Al3Zr on amorphous ZrO2 by ML-r2SCAN (remark: a learned potential made the glass; this method failed a lab check) => eWF 3.69 eV
Pt3Tl on amorphous Al2O3 with 7 O/nm² between them by ML-r2SCAN (remark: a learned potential made the glass; this method failed a lab check) => eWF 6.05 eV
HfO2–Ti3Ni interface by ML-r2SCAN (remark: a learned potential made the glass; this method failed a lab check) => eWF 3.56 eV
HfO2–Rh3Zr interface by ML-r2SCAN (remark: a learned potential made the glass; this method failed a lab check) => eWF 4.28 eV